ML-r2SCAN+rVV10 gives CsReBrI3 [#40] a longitudinal sound speed of 2.1 km/s.
ML-DFT (r2SCAN) predicts that AuScGeS3 [Pnma] has a longitudinal sound speed of 3.9 km/s.
ML-DFT (r2SCAN) gives the In-Cu-Ni compound InCu4Ni8 [#88] a longitudinal sound speed of 5.5 km/s.
ML-DFT (r2SCAN) predicts that Zr12Ti8Si5Sn5C10 [#38] has a longitudinal sound speed of 6.8 km/s.
ML-DFT (r2SCAN) predicts that the Sc-Ti-Al compound Sc3TiAl8 [#160] has a longitudinal sound speed of 8.2 km/s.
ML-DFT (r2SCAN) gives NaBS4O14 [#14] a longitudinal sound speed of 3.9 km/s.
ML-DFT (r2SCAN) predicts that BaTaTeO6 [#163] has a longitudinal sound speed of 4.5 km/s.
ML-DFT (r2SCAN) gives cesium potassium beryllium fluoride (CsKBeF4) [#1] a longitudinal sound speed of 3.5 km/s.
ML-DFT (r2SCAN) gives SrRuZn [Imma] a longitudinal sound speed of 4.3 km/s.
ML-DFT (r2SCAN) predicts that erbium aluminum germanide (Er2Al3Ge5) [#72] has a longitudinal sound speed of 4.2 km/s.
ML-DFT (r2SCAN) predicts that tantalum nickel boride (TaNi4B) [#191] has a longitudinal sound speed of 5.9 km/s.
ML-DFT (r2SCAN) predicts that Sc2GaPo [#63] has a longitudinal sound speed of 4.2 km/s.
ML-DFT (r2SCAN) gives titanium tungsten antimonide (TiWSb2) [#62] a longitudinal sound speed of 4.6 km/s.
ML-DFT (r2SCAN) predicts that barium zirconium iron oxide (Ba2ZrFeO6) [#1] has a longitudinal sound speed of 6.0 km/s.
ML-DFT (r2SCAN) predicts that the Mg-Al-Zn-Ni compound Mg2Al3ZnNi3 [#69] has a longitudinal sound speed of 5.9 km/s.
ML-DFT (r2SCAN) gives HfSn2CoRh2Al3 [Amm2] a longitudinal sound speed of 5.1 km/s.
ML-DFT (r2SCAN) gives Ir3CeZn4 [I4/mmm] a longitudinal sound speed of 4.1 km/s.
ML-DFT (r2SCAN) gives LiYGe [P-62m] a longitudinal sound speed of 5.4 km/s.
ML-DFT (r2SCAN) predicts that molybdenum zinc ruthenium carbide (Mo4ZnRuC2) [#187] has a longitudinal sound speed of 6.7 km/s.
ML-DFT (r2SCAN) gives the V-Mn-Ga compound VMnGa [#107] a longitudinal sound speed of 5.5 km/s.
ML-DFT (r2SCAN) predicts that Ca3Ti2Ga6Si3Ir6Rh3 [P-3m1] has a longitudinal sound speed of 4.6 km/s.
ML-DFT (r2SCAN) gives zinc vanadium selenide (ZnV2Se6) [#162] a longitudinal sound speed of 3.3 km/s.
ML-DFT (r2SCAN) gives calcium gadolinium aluminum oxide (CaGd2Al2O7) [#55] a longitudinal sound speed of 7.1 km/s.
ML-DFT (r2SCAN) gives the Ca-Zn compound Ca5Zn4 [#12] a longitudinal sound speed of 3.7 km/s.
ML-r2SCAN+U predicts that GdSi2O4 [Imma] has a longitudinal sound speed of 6.4 km/s.
ML-DFT (r2SCAN) predicts that BaScBiSb6RuRh12 [#38] has a longitudinal sound speed of 4.7 km/s.
ML-DFT (r2SCAN) gives nickel sulfide (Ni7S16) [#130] a longitudinal sound speed of 6.0 km/s.
ML-DFT (r2SCAN) gives RbLiGaSbTeO8 [#81] a longitudinal sound speed of 5.0 km/s.
ML-DFT (r2SCAN) predicts that MgMnTeO6 [#163] has a longitudinal sound speed of 6.8 km/s.
ML-DFT (r2SCAN) gives SrGeAs2 [#122] a longitudinal sound speed of 3.7 km/s.
ML-DFT (r2SCAN) predicts that the La-Rh-Bi compound La5Rh2Bi [#44] has a longitudinal sound speed of 2.9 km/s.
ML-r2SCAN+U predicts that BaCaSn2Te2O12 [#4] has a longitudinal sound speed of 5.7 km/s.